Machine-learning estimates for possibly hypothetical materials.

We ran ML-r2SCAN on CuInO<sub>5</sub>As in Pnma and found that its static ε<sub>r</sub> is 9.
We ran ML-r2SCAN on Ca3Cu2Zn in P4/mmm and found that its G is 22 GPa.